Machine-learning estimates, not calculations

Calculations on the O-S pair (O(i)–S(O)) in wurtzite BeO (P63mc) with ML-HSE06 hybrid DFT (remark: shallow levels aren't counted) yield a charge-state transition level (+/2+) referenced to the VBM of 1.78 eV.
With ML-predicted HSE06 hybrid DFT, we obtain for Mg on Si's site next to P on Si's site in HfSiO4 (I41/amd) (remark: shallow levels aren't counted) a charge-state transition level (+/2+) referenced to the VBM of 0.42 eV.
With estimated HSE06 hybrid DFT, we obtain for Fe on Al's site next to Sr on Al's site in wurtzite AlN (P63mc) (remark: shallow levels aren't counted) a charge-state transition level (+/2+) referenced to the VBM of 0.12 eV.
With ML-estimated HSE06 hybrid DFT, we obtain for the Ga-As pair (GaAl–AsAl) in alpha-Al2O3 (R-3c) (remark: shallow levels aren't counted) a charge-state transition level (4-/2-) referenced to the VBM of 7.81 eV.
With estimated HSE06 hybrid DFT, we obtain for the Cu-As pair (Cu(i)–As(Si)) in zinc-blende Si0.5Ge0.5 (alloy in an ordered configuration) (remark: shallow levels aren't counted) a charge-state transition level (0/2+) referenced to the VBM of 0.59 eV.
Calculations on Na on Cu's site next to interstitial Fe in Cu2O (Pn-3m) with estimated HSE06 hybrid DFT (remark: shallow levels aren't counted) yield a charge-state transition level (+/2+) referenced to the VBM of 0.52 eV.
With ML-estimated HSE06 hybrid DFT, we obtain for Fe on Al's site next to Mo on Al's site in rhombohedral LaAlO3 (R-3c) (remark: shallow levels aren't counted) a charge-state transition level (2-/-) referenced to the VBM of 5.1 eV.
Calculations on the Cu-Nb pair (Cu(i)–Nb(B)) in cubic BN with ML-HSE06 hybrid DFT (remark: shallow levels aren't counted) yield a charge-state transition level (0/+) referenced to the VBM of 4.18 eV.
With ML-HSE06 hybrid DFT, we obtain for the Ni-Be pair (Ni(i)–Be(Ga)) in zinc-blende GaAs (F-43m) (remark: shallow levels aren't counted) an acceptor ionization energy (-/0) of 0.55 eV.
Calculations on the Nb-Mg pair (NbSi–MgSi) in β-Si3N4 with ML-HSE06 hybrid DFT (remark: shallow levels aren't counted) yield a charge-state transition level (3-/2-) referenced to the VBM of 5.32 eV.
Calculations on the Co-Sc pair (Co(i)–Sc(Mg)) in rock-salt MgO with ML-predicted HSE06 hybrid DFT (remark: shallow levels aren't counted) yield an acceptor ionization energy (-/0) of 6.5 eV.
Calculations on the Zn-B pair (ZnZr–BZr) in baddeleyite (ZrO2) with ML-estimated HSE06 hybrid DFT (remark: shallow levels aren't counted) yield an acceptor ionization energy (-/0) of 1.21 eV.
Calculations on the Be-I pair (Be(i)–I(S)) in 2H-WS2 with ML-HSE06 hybrid DFT (remark: shallow levels aren't counted) yield a charge-state transition level (+/2+) referenced to the VBM of 0.36 eV.
With ML-estimated HSE06 hybrid DFT, we obtain for the S-Na pair (SO–NaSn) in alpha-SnO (remark: shallow levels aren't counted) an acceptor ionization energy (-/0) of 0.32 eV.
Calculations on Sb on Ga's site next to interstitial Ga in CuAu-I ordered InGaAs2 (P-4m2) (an ordered alloy) with ML-estimated HSE06 hybrid DFT (remark: shallow levels aren't counted) yield a charge-state transition level (+/2+) referenced to the VBM of 0.42 eV.
With surrogate HSE06 hybrid DFT, we obtain for the Cd-Be pair (CdSi–BeSi) in low quartz (SiO2) (remark: shallow levels aren't counted) a charge-state transition level (0/+) referenced to the VBM of 0.59 eV.
With ML-HSE06 hybrid DFT, we obtain for the Pt-N pair (PtC–NC) in 3C-SiC (F-43m) (remark: shallow levels aren't counted) a charge-state transition level (+/2+) referenced to the VBM of 0.79 eV.
With surrogate HSE06 hybrid DFT, we obtain for N on O's site next to Zr on Hf's site in HfZrO4 (Pc) (an ordered alloy) (remark: shallow levels aren't counted) a charge-state transition level (-/+) referenced to the VBM of 1.92 eV.
With surrogate HSE06 hybrid DFT, we obtain for the Ni-N pair (NiIn–NO) in c-In2O3 (remark: shallow levels aren't counted) a charge-state transition level (2+/3+) referenced to the VBM of 1.17 eV.
With estimated HSE06 hybrid DFT, we obtain for As on N's site next to Hf on Ga's site in wurtzite GaN (P63mc) (remark: shallow levels aren't counted) a charge-state transition level (+/2+) referenced to the VBM of 0.04 eV.
Calculations on Be on Si's site next to Na on Zr's site in ZrSiO4 (I41/amd) with estimated HSE06 hybrid DFT (remark: shallow levels aren't counted) yield an acceptor ionization energy (-/0) of 1 eV.
With ML-predicted HSE06 hybrid DFT, we obtain for the Sr-O pair (SrMo–OS) in 2H-MoS2 (remark: shallow levels aren't counted) an acceptor ionization energy (-/0) of 0.44 eV.
With surrogate HSE06 hybrid DFT, we obtain for the Li-In pair (Li(i)–In(Y)) in cubic Y2O3 (remark: shallow levels aren't counted) a charge-state transition level (-/+) referenced to the VBM of 4.87 eV.
With ML-estimated HSE06 hybrid DFT, we obtain for the W-As pair (WIn–AsGa) in InGaZnO4 (P2/m) (alloy in an ordered configuration) (remark: shallow levels aren't counted) a charge-state transition level (2+/3+) referenced to the VBM of 2.28 eV.
Calculations on a vanadium interstitial complexed with a Ni interstitial in anatase (TiO2) with estimated HSE06 hybrid DFT (remark: shallow levels aren't counted) yield a charge-state transition level (+/2+) referenced to the VBM of 3.1 eV.
Calculations on the Ti-Nb pair (TiHf–NbHf) in monoclinic HfO2 with estimated HSE06 hybrid DFT (remark: shallow levels aren't counted) yield an acceptor ionization energy (-/0) of 4 eV.
Calculations on the Zn-Na pair (ZnCa–NaCa) in CaF2 (Fm-3m) with ML-HSE06 hybrid DFT (remark: shallow levels aren't counted) yield a charge-state transition level (0/+) referenced to the VBM of 1.08 eV.
With surrogate HSE06 hybrid DFT, we obtain for the Mn-C pair (MnGa–CO) in beta-Ga2O3 (C2/m) (remark: shallow levels aren't counted) a charge-state transition level (5+/6+) referenced to the VBM of 0.32 eV.
Calculations on the Sc-Ag pair (ScLa–AgLa) in A-La2O3 with ML-HSE06 hybrid DFT (remark: shallow levels aren't counted) yield a charge-state transition level (3-/2-) referenced to the VBM of 5.2 eV.
Calculations on the Ta-P pair (TaGe–PO) in α-quartz GeO2 with ML-HSE06 hybrid DFT (remark: shallow levels aren't counted) yield a charge-state transition level (+/2+) referenced to the VBM of 2.09 eV.
Calculations on the Cu-N pair (Cu(i)–N(C)) in diamond (C) with estimated HSE06 hybrid DFT (remark: shallow levels aren't counted) yield an acceptor ionization energy (-/0) of 5.1 eV.
With ML-predicted HSE06 hybrid DFT, we obtain for Bi on Si's site next to interstitial Cl in diamond cubic Si (Fd-3m) (remark: shallow levels aren't counted) a charge-state transition level (0/2+) referenced to the VBM of 0.61 eV.